Estimates from a network trained on simulations for possibly hypothetical materials.

ML-DFT (PBEsol) predicts that LaNiAgSn (space group I4/mmm) has a bulk resistivity at room temperature of 50 μΩ·cm.
ML-DFT (r2SCAN) gives YMo2N3 (space group P-3) a bulk resistivity at room temperature of 118 μΩ·cm.
ML-DFT (r2SCAN) gives Y12NbCo3B11 (space group Pm) a bulk resistivity at room temperature of 128 μΩ·cm.
ML-DFT (r2SCAN) gives Mn3SnSb (space group C2/m) a bulk resistivity at room temperature of 93 μΩ·cm.
ML-PBEsol+SOC gives CPtHf3 (space group F4_132) a bulk resistivity at room temperature of 95 μΩ·cm.
ML-DFT (r2SCAN) gives CeAu2Al2 (space group P4/nmm) a bulk resistivity at room temperature of 31.7 μΩ·cm.
ML-PBEsol+SOC gives GaTe7Pd4 (space group Pmm2) a bulk resistivity at room temperature of 59 μΩ·cm.
ML-DFT (PBEsol) predicts that La2Cu3Ga (space group Fmmm) has a bulk resistivity at room temperature of 77 μΩ·cm.
ML-DFT (PBEsol) predicts that Sc6CrSb3Ir2Se7 (space group P4mm) has a bulk resistivity at room temperature of 32.1 μΩ·cm.
ML-DFT (r2SCAN) gives CaGa4 (space group I4/mmm) a bulk resistivity at room temperature of 21.9 μΩ·cm.
ML-DFT (r2SCAN) predicts that Dy2TlN (space group P63/mmc) has a bulk resistivity at room temperature of 28.9 μΩ·cm.
ML-DFT (r2SCAN) predicts that TbNi4Zn (space group Cmmm) has a bulk resistivity at room temperature of 12.9 μΩ·cm.
ML-DFT (r2SCAN) predicts that ZrNbSi (space group P4/nmm) has a bulk resistivity at room temperature of 17.5 μΩ·cm.
ML-DFT (r2SCAN) predicts that Rh3VN4 (space group P-6m2) has a bulk resistivity at room temperature of 17.8 μΩ·cm.
ML-DFT (r2SCAN) gives CaNiPt4 (space group Cmcm) a bulk resistivity at room temperature of 25.5 μΩ·cm.
ML-DFT (r2SCAN) gives HCoSn (space group Pnma) a bulk resistivity at room temperature of 31.7 μΩ·cm.
ML-DFT (r2SCAN) gives ScHf2N3 (space group P-3m1) a bulk resistivity at room temperature of 14.2 μΩ·cm.
ML-DFT (PBEsol) gives Hf6PtSb2 (space group P-62m) a bulk resistivity at room temperature of 41.8 μΩ·cm.
ML-DFT (PBEsol) gives Lu2FeRe4Si2Pd4 (space group Pmn21) a bulk resistivity at room temperature of 115 μΩ·cm.
ML-DFT (r2SCAN) predicts that Mg3Ag2Hg (space group C2/m) has a bulk resistivity at room temperature of 6.5 μΩ·cm.
ML-DFT (r2SCAN) predicts that Ba2Ca3Pt4 (space group P2_1/c) has a bulk resistivity at room temperature of 59 μΩ·cm.
ML-DFT (r2SCAN) gives Cu2Ni3S4 (space group P321) a bulk resistivity at room temperature of 50 μΩ·cm.
ML-DFT (r2SCAN) gives TiTe4 (space group P4/mcc) a bulk resistivity at room temperature of 92 μΩ·cm.
ML-DFT (r2SCAN) predicts that Mg2Ti (space group P-62c) has a bulk resistivity at room temperature of 58 μΩ·cm.